crystal & theory & remark & work of separation W$_{sep}$ [J m-2] \\
\hline
brownmillerite-type Ca$_2$Al$_2$O$_5$(110) deposited on spinel Co$_3$O$_4$(100) & ML-r²SCAN+rVV10 & this method failed a lab check & 2.45 \\